These calculated values have been blurred a little, so none is exact.

In the approximate DFT (r2SCAN) description of Be in place of Al or Ga at the interface of Al0.5Ga0.5As on GaAs(001) (1.56×10¹⁴ per cm²), the dopant energy at the interface relative to that in bulk GaAs is 0.0 eV.
In the case of an O–Ge defect pair (O_N–Ge_Al) in wurtzite AlN (P6_3mc), the metastable double donor level (2+/+) above Ev from approximate hybrid DFT (HSE06) is about 3.36 eV.
Method: approximate r²SCAN with HSE06 band edges; property: Schottky barrier to the conduction band; structure: ZrN/InP (100) (remark: this method failed a lab check: a barrier's change between two contacts on one III–V crystal; this method failed a lab check: a barrier's change between two nitrides or other such compounds on Si or Ge); value: 0.5 eV.
Estimated conduction band offset (CBO, Zr0.6Ta0.4O2.2 relative to 4H-SiC) for an a-Zr0.6Ta0.4O2.2/4H-SiC stack (remark: a learned potential made the glass; this method failed a lab check: barrier for electrons) (approximate r²SCAN with hybrid band edges): about 0.4 eV.
For a bilayer with ZrSe2 on top of BiITe (remark: this method failed a lab check: barrier for holes), the Ev(BiITe) - Ev(ZrSe2) at the approximate r²SCAN+rVV10 with HSE06 band edges level of theory is 0.09 eV.
The approximate r²SCAN+rVV10 with HSE06 band edges functional places the Ev(WSi2N4) - Ev(ZrS3) for a bilayer with ZrS3 on top of WSi2N4 (remark: this method failed a lab check: barrier for holes) at 0.29 eV.
For a vacancy–Mg defect pair (V_O–Mg_Cu) in Cu2O (Pn-3m) (remark: Mg_Cu–v_O(+1) has rearranged away from the named sites), the binding energy of the complex (positive = bound) for EF at midgap expected from approximate hybrid DFT (HSE06) is about 0.48 eV.
